Surrogate-model predictions

Compound; Theory; Remark; Work of separation [J/m2]
Ni (110) on top of RuSb2 (010); ML-r2SCAN+rVV10; this method failed a lab check: work of separation; 2.39
Pt (111) on top of YbIn (100); ML-r2SCAN+rVV10; -; 3.73
IrGe (001) on top of t-HfO2 (001); ML-r2SCAN+rVV10; this method failed a lab check: work of separation; 0.89
Bi2O2Se (101) on top of PbS (111); ML-r2SCAN+rVV10; -; 0.33
Cd(0001) on Li3PO4(010) (lithiophosphate structure); ML-r2SCAN+rVV10; this method failed a lab check: a work of adhesion's change between two substrates; 0.37
Ta2GaC (0001) on top of TiO2 (101) (P4_2/mnm); ML-r2SCAN+rVV10; this method failed a lab check: work of separation; 3.09
Ti5Si4 (101) on top of TaTe4 (100); ML-r2SCAN+rVV10; -; 1.61
SrMg (110) on top of InSb (110); ML-r2SCAN+rVV10; this method failed a lab check: work of separation; 1.31
Pt (100) on top of TeO3 (11-20); ML-r2SCAN+rVV10; this method failed a lab check: work of separation; 2.38
RuAl (110)/BaO (110); ML-r2SCAN+rVV10; this method failed a lab check: a work of adhesion's change between two substrates; 1.25
Fm-3m HfN(100) on P63/mmc Ti2AlN(10-10); ML-r2SCAN+rVV10; -; 1.39
P2/c InNbO4(010) on R-3 ZnPtF6(01-12); ML-r2SCAN+rVV10; -; 0.89